1. CeMo2SbO9 (space group C2/c), (001) surface plane: ML-r2SCAN+U+rVV10 specific surface energy 0.5 J/m^2
2. monolayer PtTe2 on W(100): ML-r2SCAN+rVV10 unrelaxed separation energy per unit area 3.2 J/m^2
3. Ti26H28CoN6O8 (space group P-1): ML-DFT-HSE06 estimated bandgap 0.0 eV
4. ZrPd3–AlP (110) interface: ML-r2SCAN with HSE06 band edges (remark: this method failed a lab check) φBn 0.7 eV
5. CsCrP2O2Se5 (space group P1), at 300 K: ML-r2SCAN+rVV10 kL (no isotope scattering) 0.8 W/m-K
6. V5Ru6Zn (space group Cmmm): ML-DFT-r2SCAN modulus of rigidity (G) 110 GPa
7. TlHgRuBr6 (space group C2): ML-r2SCAN+rVV10 electron band mass 7 m₀
8. Ba0.6Zr0.4O1.02N0.25/GaN interface: ML-r2SCAN with hybrid band edges (remark: a learned potential made the glass; this method failed a lab check) CBO (Ba0.6Zr0.4O1.02N0.25 relative to GaN) 1.1 eV
9. Ge3SSe2 (space group Cc), S vacancy, in the growth that favours it most: ML-r2SCAN+rVV10 with HSE06 band edges (remark: further charges may be stable) defect formation enthalpy with the Fermi energy at midgap 1.5 eV
10. In0.4375Ga0.5625As0.1875P0.8125/InAlAs (In content 6.25%) heterojunction, (001) orientation, at the in-plane lattice constant of GaAs0.4375P0.5625: ML-HSE06 + spin-orbit coupling (remark: this method failed a lab check) conduction band offset of In0.0625Al0.9375As with respect to In0.4375Ga0.5625As0.1875P0.8125 -0.2 eV
11. melt-quenched amorphous Hf25.9Nb4.9Bi2O67.2: ML-r2SCAN with HSE06's shift (remark: a learned potential made the glass; this method failed a lab check) estimated Tauc gap 4.3 eV
12. K7LiPu4U4N16 (space group P2/m): ML-DFT-r2SCAN high-frequency dielectric constant 7.6
13. Sr6Ca6Sb3As2PO3 (space group C222): ML-DFT-r2SCAN electron band mass 0.3 m₀
14. Ir (111) contact to single-layer InSe: ML-r2SCAN+rVV10 unrelaxed separation energy per unit area 0.9 J/m^2
15. Hf2Ti2BiAs3 (space group P-6m2): ML-r2SCAN+rVV10 mean linear CTE at 300 K 9 10⁻⁶/K
16. InSnSiN3 (space group Pna21), Si–Sn antisite pair, charge: 0: ML-DFT-r2SCAN formation energy of a close antisite pair 3.8 eV
17. TlFeF4 (space group P21/m): ML-DFT-HSE06 high-frequency dielectric constant 2.9
18. Sc3CuGeTe7 (space group P63), Ge vacancy defect (VGe), under the most favorable growth conditions for the defect: ML-r2SCAN+rVV10 with HSE06 band edges (remark: further charges may be stable) defect formation enthalpy with the Fermi energy at midgap 2.0 eV
19. interface between K (110) and Si-terminated Mo5Si3 (110): ML-r2SCAN+rVV10 (remark: this method failed a lab check) ideal work of separation 1.1 J/m^2
20. melt-quenched amorphous Hf23.8Te6.1B4.1O66: ML-r2SCAN+rVV10 (remark: a learned potential made the glass) density (d) 7.8 g/cc
21. Pt5SiO2 (space group I4/mmm): ML-DFT-r2SCAN electrical resistivity at 300 K 44 micro-ohm cm
22. Pd3Sn (100) [Pm-3m]/InSe (0001) [R3m] contact: ML-r2SCAN+rVV10 with HSE06 band edges (remark: this method failed a lab check) φBn 0.1 eV
23. GaP/In0.3125Ga0.6875As0.25P0.75 heterojunction, (001) orientation, at the in-plane lattice constant of GaAs: ML-HSE06 + spin-orbit coupling (remark: this method failed a lab check) valence band offset of GaP with respect to In0.3125Ga0.6875As0.25P0.75 0.0 eV
24. Ba6P3N (space group R-3), (0001) surface plane: ML-r2SCAN+rVV10 specific surface energy 0.4 J/m^2
25. SbSI (space group R32): ML-DFT-r2SCAN modulus of rigidity (G) 8 GPa
26. melt-quenched amorphous Si27Y7.7Ti3.9O38.1N23.4: ML-DFT-r2SCAN (remark: a learned potential made the glass) E_form -2.3 eV/atom
27. PdSc32Se32S15 (space group Cm): ML-r2SCAN and r2SCAN+rVV10 high-frequency dielectric constant 7.9
28. Zr2Zn2Cd6GaSn2 (space group Amm2): ML-DFT-r2SCAN plasma frequency 4.0 eV
29. Mo2C–ZnO (000-1) interface: ML-r2SCAN with HSE06 band edges (remark: this method failed a lab check) φBn 0.2 eV
30. Cu(OH)F (space group P21/c): ML-r2SCAN+rVV10 and HSE06 static εr 6.1
31. K4VF6 (space group R-3c): ML-PBEsol+U high-frequency dielectric constant 2.3
32. I41md TaP(101) on Pnna BiSbS4(010): ML-r2SCAN+rVV10 with HSE06 band edges (remark: this method failed a lab check) φBn 0.6 eV